Output of a DFT surrogate for known or invented materials (not simulated directly).

When I41/a SrZnF4(001) on Fd-3m MgAl2O4(110) is calculated with ML-r2SCAN+rVV10 with HSE06 band edges, the valence band offset Ev(SrZnF4) − Ev(MgAl2O4) is -2.22 eV.
We ran ML-r2SCAN+rVV10 with HSE06 band edges on Cu3Au(111) on V2O5(001) (shcherbinaite structure) and found that its n-type Schottky barrier is 0.51 eV.
When Cd16WSi15N32 [P1, triclinic] is calculated with ML-DFT (r2SCAN), the estimated energy band gap is 0.39 eV.
When the (Ba_As + As_Ba) defect complex in Ba3As2O [Pbam, orthorhombic] (charge: 0) is calculated with ML-r2SCAN+rVV10, the antisite pair formation energy (nearby sites) is 4.60 eV.
When Y5Si3 on a ZnTe(110) substrate is calculated with ML-DFT (r2SCAN), the γ_int is -0.69 J/m^2.
When non-crystalline lead yttrium oxide (Pb0.57Y0.43O1.215) is calculated with ML-DFT (r2SCAN) (remark: a learned potential made the glass), the zero-frequency dielectric constant is 18.9.
When an O self-interstitial in LaGeTaO6 [P312, trigonal] is calculated with ML-hybrid DFT (HSE06) (remark: further charges may be stable), the (+/0) defect level above the top of the valence band is 1.25 eV.
We ran ML-DFT (r2SCAN) on an isolated Cu solute atom in iridium [Fm-3m, cubic] and found that its enthalpy of solution from the pure element is 0.48 eV.